At the ML-r2SCAN level, Nb15TcC16 (Im-3m) shows a shear elastic modulus of 206 GPa.